Within ML-r2SCAN+rVV10, Na (110)/TiSi2 (010) [Fddd], coincidence cell 3 (remark: this method failed a lab check) is found to have an interfacial work of separation of 1.12 J/m².
TaN (11-20) [P-62m]/K2Te (110), coincidence cell 3 was studied in ML-r2SCAN+rVV10 (remark: this method failed a lab check), where its interfacial work of separation equals 0.69 J/m².
Within ML-DFT (r2SCAN), VRh6Al (#123) is found to have a plasma frequency of 4.81 eV.
CdGaAsS (P1) was studied in ML-DFT (r2SCAN), where its heat of formation equals -0.59 eV atom⁻¹.
Within ML-DFT (r2SCAN), a (21-30)-oriented RbSiAsTe surface (#186) is found to have an ionisation energy of 3.76 eV.
a (110)-oriented Hf2RuRh surface (#225) was studied in ML-DFT (r2SCAN), where its work function φ equals 4.26 eV.
a (011)-oriented Y3Si4As2S3O2 surface (#71) was studied in ML-r2SCAN+rVV10, where its work function φ equals 4.48 eV.
Within ML-r2SCAN+rVV10 with HSE06 band edges, V2AlC (0001) deposited on BaMg2Sb2 (10-11) (remark: this method failed a lab check) is found to have an electron barrier height of 0.05 eV.
Within ML-r2SCAN+rVV10 with HSE06 band edges, HfH2 (101) deposited on LiH (100) (remark: this method failed a lab check) is found to have an electron barrier height of 0.92 eV.
Ba3HfIn2Bi4S14 (#140) was studied in ML-r2SCAN+rVV10 (remark: without LO-TO splitting), where its highest Γ-point phonon frequency equals 375 cm-1.
Co2GeO3 (#2) was studied in ML-hybrid DFT (HSE06), where its high-frequency dielectric constant equals 4.94.
P8H8FNO2 (#4) was studied in ML-r2SCAN+rVV10, where its CBM effective mass equals 2.8 m_0.
Within ML-hybrid DFT (HSE06), LiScSnS4 (Imma) is found to have a high-frequency dielectric constant of 5.81.
CaLaAs4 (#5) was studied in ML-r2SCAN+rVV10, where its predicted E_gap equals 0.11 eV.
Within ML-DFT (r2SCAN), a (110)-oriented Ca4AuIn12 surface (#229) is found to have a γ_surf of 0.65 J/m².
Sr2AlTaO6 (#87) (temp. 300 K) was studied in ML-DFT (r2SCAN), where its lattice contribution to thermal conductivity in the isotopically pure limit equals 6.0 W m⁻¹ K⁻¹.
Within ML-hybrid DFT (HSE06), Mn8Tl3Zn2F27 (#164) is found to have a high-frequency dielectric constant of 2.42.
KCr5CoAs3O21 (#188) was studied in ML-r2SCAN+U and HSE06, where its static k value equals 10.9.
a (101)-oriented Ba3TeO5 surface (#140) was studied in ML-DFT (r2SCAN), where its γ_surf equals 0.48 J/m².
SrAg2Fe2 (#139) was studied in ML-DFT (r2SCAN), where its heat of formation equals 0.17 eV atom⁻¹.
BeGeAsP (Cc) was studied in ML-r2SCAN+rVV10, where its CBM effective mass equals 0.37 m_0.
A substitutional Ga impurity at the Cd site in Cd4OS3 (#31) was studied in ML-hybrid DFT (HSE06) (remark: further charges may be stable), where its (+/0) level relative to the valence band maximum equals 1.79 eV.
Within ML-DFT (r2SCAN), a (110)-oriented LiGaIrO4 surface (#20) is found to have an ionisation energy of 5.07 eV.
Within ML-DFT (r2SCAN), Sc6Ti2Ge2Te3S4 (P1) is found to have a heat of formation of -1.52 eV atom⁻¹.
Within an ML model of the study of a defect (r2SCAN+rVV10, against HSE06's band edges, with one trapped carrier's self-interaction removed), N on Se's site in Na2Se5 (C2/m) (remark: further charges may be stable) is found to have a defect formation energy E_f (E_F at midgap, most favorable chemical potentials) of 3.31 eV.
Within ML-r2SCAN+rVV10, CsSbS2 (#14) is found to have a shear modulus of 9.0 GPa.
Co3Ir (#13) was studied in ML-DFT (r2SCAN), where its shear modulus equals 100 GPa.
Within ML-r2SCAN+rVV10, Pnma Sr2Ge(001) on Fm-3m ScS(100) (remark: this method failed a lab check) is found to have an interfacial work of separation of 0.72 J/m².
As2Se3 (010) on a RuSi (110) substrate was studied in ML-r2SCAN+rVV10 with HSE06 band edges, where its barrier height for holes going from As2Se3 to RuSi equals -0.64 eV.
Within ML-DFT (r2SCAN), NaIr8 (P-3m1) is found to have a shear modulus of 111 GPa.
Within ML-r2SCAN+rVV10, Zn2GeSiAs4 (#121) is found to have a bulk modulus B_0 of 76 GPa.
The (001) surface of ZrPd2Cu (Pmmn) was studied in an ML model of the study of adsorption in HSE06+D4 (starting from r2SCAN's structures), where its CO adsorption energy (HSE06+D4) equals -1.31 eV.